Properties predicted by machine learning for materials that may not exist (not first-principles results)

ML-r²SCAN run on triclinic Tl2PbSnF6 (P1), (0 1 1) slab finished: IP = 5.77 eV
ML-r²SCAN run on monoclinic Cu2CdSiTeSe3 (Cm), neutral Cu vacancy, Cu-rich finished: formation enthalpy = 0.09 eV
ML-r²SCAN run on orthorhombic Ba2Al6O11 (Pnnm) (remark: without LO-TO splitting) finished: ω_max(Γ) = 966 1/cm
ML-r2SCAN+rVV10 run on amorphous hafnium aluminum oxynitride (Al/(Hf+Al) = 0.42, N/(N+O) = 0.32) (remark: a learned potential made the glass) finished: energy of formation = -2.85 eV/atom
ML-HSE06, on the structure from r2SCAN+U run on rhombohedral TiCrCu3Bi2RhO10 (R3) finished: high-frequency dielectric constant ε∞ = 7.11
ML-r2SCAN+rVV10 with HSE06 band edges run on Si2TeS3 (Cm), Ni on Si's site (remark: further charges may be stable) finished: charge-state transition level (0/-1) referenced to the VBM = 1.08 eV
ML-r2SCAN+rVV10 run on CaPtO3(001)/HfS3(001) stack (remark: this method failed a lab check) finished: work of separation = 0.55 J/m²
ML-HSE run on trigonal MgFe2Ni2AsP (P-3m1) finished: estimated electronic band gap = 0.00 eV
ML-r²SCAN run on monoclinic PaO(PO4) (C2/c) finished: formation energy from the elements = -3.17 eV/atom
ML-r²SCAN run on LuSi contact to CdZnTe2(110) finished: specific interface energy γi = 0.13 J/m²
ML-r²SCAN run on tetragonal Ru3Au5 (P4/mmm) finished: plasma frequency = 5.12 eV
ML-r²SCAN run on V2B3 contact to AlP(001) finished: specific interface energy γi = 1.95 J/m²
ML-HSE run on tetragonal BaMoO4 (I4_1/a), H interstitial defect (remark: further charges may be stable) finished: charge-state transition level (0/-1) referenced to the VBM = 4.84 eV
ML-HSEsol run on monoclinic Ba2ZnO2Br2 (C2/m) (remark: without LO-TO splitting) finished: ω_max(Γ) = 661 1/cm
ML-r2SCAN+D3 run on a-Te0.75As0.13Ge0.06Si0.06 (remark: a learned potential made the glass) finished: estimated Eg excluding tail states = 0.99 eV
ML-r²SCAN run on tetragonal Ni8Mn (I4/mmm) finished: plasma frequency = 6.04 eV
ML-r2SCAN+U and HSE06 run on triclinic La2Mn2B2TeIrO16 (P1) finished: static dielectric constant ε0 = 14.7
ML-r²SCAN run on CsNp(PO4)2 (P-3) finished: effective mass of holes = 10.8 m_0
ML-r²SCAN run on hexagonal YSi2N3 (P6_322) finished: formation energy from the elements = -1.31 eV/atom
ML-r2SCAN+U run on triclinic Eu2Zn7Ni3P2O20 (P-1) finished: K0 = 140 GPa
ML-r2SCAN+rVV10 run on YNi2(111)/Ag3Sn(001) stack (remark: this method failed a lab check) finished: work of separation = 2.63 J/m²
ML-r2SCAN+rVV10 run on hexagonal Co3AgBi (P-62c), (10-11) slab finished: specific surface energy = 0.98 J/m²
ML-r2SCAN+rVV10 run on 1L MoSSe (Se side down)/Hf(0001) finished: unrelaxed work of separation W_sep = 2.12 J/m²
ML-r²SCAN run on orthorhombic CoCeF5 (Immm), (1 1 0) slab finished: IP = 4.27 eV
ML-r²SCAN run on RhPb contact to β-Ga2O3(001) finished: specific interface energy γi = 1.34 J/m²
ML-r2SCAN+rVV10 with HSE06 band edges run on InGaO3(10-10) contacted by PdCoO2(01-12) (remark: this method failed a lab check) finished: electron barrier height = 0.65 eV
ML-r²SCAN run on tetragonal CsLi6IrO6 (I4_122) finished: effective mass of holes = 13.9 m_0
ML-r2SCAN with HSE06 band edges run on monoclinic YScO2Se (P2_1/m), Mg-for-Sc substitution, in the growth that favours it most (remark: further charges may be stable) finished: formation energy ΔEf with the Fermi level at the center of the bandgap = 0.09 eV
ML-r2SCAN+rVV10 run on cubic SbON (Fm-3m), (1 1 0) slab finished: specific surface energy = 0.72 J/m²
ML-r2SCAN+rVV10 run on BaZnCd2Po4 (P3), neutral Po vacancy, Po-rich finished: formation enthalpy = 1.95 eV
ML-r²SCAN run on a-Fe0.51B0.4Hf0.09 (remark: a learned potential made the glass) finished: energy of formation = -0.12 eV/atom
an ML model of the study of a defect (r2SCAN+rVV10, against HSE06's band edges, with one trapped carrier's self-interaction removed) run on moëloite (Pb6Sb6S17), Si-for-Sb substitution (remark: further charges may be stable) finished: defect formation enthalpy at mid-gap EF under the growth conditions most favourable to the defect = 1.03 eV